Surrogate-model predictions for known or invented materials:

## tin hafnium selenide SnHf<sub>3</sub>Se<sub>8</sub> (space group #71)
ML-G0W0 with spin-orbit coupling results
predicted band gap E<sub>g</sub>: 0.8 eV

## ytterbium thulium silver oxide YbTmAg<sub>2</sub>O<sub>4</sub> (space group #14)
ML-HSE06 results
remark: 4f levels left out
predicted band gap E<sub>g</sub>: 3.4 eV

## CrNbS4 (space group Pm)
ML-HSE06 results
predicted band gap E<sub>g</sub>: 0.1 eV

## potassium silver tin sulfide KAgSnS<sub>3</sub> (space group #7)
ML-HSE06 results
predicted band gap E<sub>g</sub>: 2.3 eV

## europium calcium oxide Eu<sub>2</sub>CaO<sub>4</sub> (space group #227)
ML-HSE06 results
predicted band gap E<sub>g</sub>: 3.4 eV

## Zn<sub>4</sub>In<sub>3</sub>Al<sub>3</sub>As<sub>6</sub>Te<sub>4</sub> (space group #1)
ML-G0W0 with spin-orbit coupling results
predicted band gap E<sub>g</sub>: 1.7 eV

## Ag2ICl (space group I-42d)
ML-HSE06 results
predicted band gap E<sub>g</sub>: 2.5 eV

## silver rhodium sulfide AgRhS<sub>2</sub> (space group #166)
ML-HSE06 results
predicted band gap E<sub>g</sub>: 1.6 eV

## RbVO<sub>2</sub>(SO<sub>4</sub>)·3H<sub>2</sub>O (space group #4)
ML-HSE06 results
predicted band gap E<sub>g</sub>: 4.5 eV

## La<sub>5</sub>Zn<sub>5</sub>Fe<sub>3</sub>Co<sub>3</sub>Ge<sub>7</sub> (space group #119)
ML-HSE06 results
predicted band gap E<sub>g</sub>: 0.0 eV

## bismuth gallium oxide BiGaO<sub>3</sub> (space group #4)
ML-HSE06 results
predicted band gap E<sub>g</sub>: 4.1 eV

## SrCuSbS<sub>3</sub> (space group #55)
ML-HSE06 results
predicted band gap E<sub>g</sub>: 2.0 eV

## Na<sub>3</sub>Al<sub>12</sub>Zn<sub>3</sub>In<sub>2</sub>N<sub>17</sub> (space group #12)
ML-DD-r²SCANH results
predicted band gap E<sub>g</sub>: 3.9 eV

## Sr<sub>2</sub>MgGe<sub>2</sub>O<sub>7</sub> (space group #113)
ML-DD-r²SCANH with spin-orbit coupling results
predicted band gap E<sub>g</sub>: 7.5 eV

## EuZnB5O10 (space group P21/c)
ML-HSE06 results
predicted band gap E<sub>g</sub>: 3.0 eV

## C<sub>22</sub>H<sub>30</sub>MnN<sub>12</sub>O<sub>8</sub> (space group #2)
ML-HSE06 results
predicted band gap E<sub>g</sub>: 3.3 eV

## orthorhombic bismuth chromite
ML-HSE06 results
predicted band gap E<sub>g</sub>: 3.3 eV

## Ca-La-Sc-Bi compound CaLa<sub>2</sub>ScBi<sub>4</sub> (space group #10)
ML-HSE06 results
predicted band gap E<sub>g</sub>: 0.0 eV

## Sr<sub>2</sub>Si<sub>3</sub>S<sub>8</sub> (space group #6)
ML-DD-r²SCANH with spin-orbit coupling results
predicted band gap E<sub>g</sub>: 4.7 eV

## GdTlPo<sub>2</sub> (space group #166)
ML-HSE06 results
predicted band gap E<sub>g</sub>: 0.9 eV

## CsMnSbN<sub>8</sub> (space group #6)
ML-HSE06 results
predicted band gap E<sub>g</sub>: 1.8 eV

## calcium copper oxide Ca<sub>20</sub>Cu<sub>8</sub>O<sub>39</sub> (space group #1)
ML-HSE06 results
predicted band gap E<sub>g</sub>: 1.3 eV

## ZnCrTiSe<sub>3</sub>S (space group #44)
ML-HSE06 results
predicted band gap E<sub>g</sub>: 0.8 eV

## Si6Bi3N (space group R3m)
ML-HSE06+D3 results
predicted band gap E<sub>g</sub>: 0.0 eV